ML-r²SCAN+rVV10 gives Hf2Ta4Re2MoC5 (Pmn21, #31) a predicted energy band gap of 0.00 eV.

ML-r²SCAN predicts that Ba3ZnGe2O8 (P-3m1, #164) has a predicted energy band gap of 4.27 eV.

ML-r²SCAN gives YbUAl20V2 (P-3m1, #164) a predicted energy band gap of 0.00 eV.

ML-r²SCAN gives Rh2In3As (Fmm2, #42) a predicted energy band gap of 0.00 eV.

ML-r²SCAN gives In3Ge4Zn4 (Immm) a predicted energy band gap of 0.00 eV.

ML-r²SCAN predicts that TaRhAl2 (P4/mmm, #123) has a predicted energy band gap of 0.00 eV.

ML-r²SCAN predicts that Ge2BiS (I-42d) has a predicted energy band gap of 0.00 eV.

ML-r²SCAN predicts that Y6Rh8Hg3 (P4/mmm) has a predicted energy band gap of 0.00 eV.

ML-r²SCAN gives Ti2In6IrPd6Ru (R-3m) a predicted energy band gap of 0.00 eV.

ML-r²SCAN predicts that BaAg2GaGe (P4/nmm, #129) has a predicted energy band gap of 0.00 eV.

ML-r²SCAN predicts that Ti4ZnPd3 (Fmmm, #69) has a predicted energy band gap of 0.00 eV.

ML-r²SCAN+rVV10 gives PTiSb (I4/mmm) a predicted energy band gap of 0.00 eV.